Surrogate-model predictions for real and hypothetical materials (not first-principles results).

Formula, Functional, Remark, Valence band offset ΔEv (positive if lower in AlN) [eV]
In0.1875Al0.6875Ga0.125N/AlN on GaN(0001), ML-HSE06+SOC, this method failed a lab check, 0.23